ML estimates for real and hypothetical materials (not first-principles results).

Calculations on interstitial H in IrSi3As3 [Cm] with an ML model of the study of a defect (r2SCAN, against HSE06's band edges) (remark: further charges may be stable) yield a ΔH_f of the defect at E_F = E_VBM + E_g/2 in its most favorable growth limit of 1.48 eV. With ML-r2SCAN+rVV10, we obtain for a-(Y2O3)0.9(Al2O3)0.1 (remark: a learned potential made the glass) a formation energy per atom of -3.76 eV atom⁻¹.